Ca2CuIrPt4 (space group Cmmm)
functional: ML-r²SCAN
lowest unscreened intraband plasma energy over electric-field directions: 2.95 eV

Fe2Pd3Au5O5 (space group No. 129)
functional: ML-r²SCAN
lowest unscreened intraband plasma energy over electric-field directions: 1.01 eV

Mg14PtSi (space group Amm2)
functional: ML-r²SCAN
lowest unscreened intraband plasma energy over electric-field directions: 4.32 eV

MgIn4F2 (space group No. 65)
functional: ML-r2SCAN+rVV10
lowest unscreened intraband plasma energy over electric-field directions: 2.82 eV

YTi5Au2 (space group No. 71)
functional: ML-r²SCAN
lowest unscreened intraband plasma energy over electric-field directions: 1.98 eV

Y2Fe5SiB2 (space group P4/mbm)
functional: ML-r²SCAN
lowest unscreened intraband plasma energy over electric-field directions: 2.01 eV

ZrAgSn (space group No. 62)
functional: ML-r²SCAN
lowest unscreened intraband plasma energy over electric-field directions: 2.29 eV

MgPd2Fe2 (space group I4/mmm)
functional: ML-r²SCAN
lowest unscreened intraband plasma energy over electric-field directions: 5.15 eV

Sc2Zr5Ga5 (space group Pmmm)
functional: ML-r²SCAN
lowest unscreened intraband plasma energy over electric-field directions: 2.13 eV

Y2Mg2ReRuAu2 (space group No. 162)
functional: ML-r²SCAN
lowest unscreened intraband plasma energy over electric-field directions: 3.44 eV

In6Rh5Pd (space group No. 71)
functional: ML-r²SCAN
lowest unscreened intraband plasma energy over electric-field directions: 4.21 eV

Ti3HfIr12 (space group P4/mmm)
functional: ML-r²SCAN
lowest unscreened intraband plasma energy over electric-field directions: 5.26 eV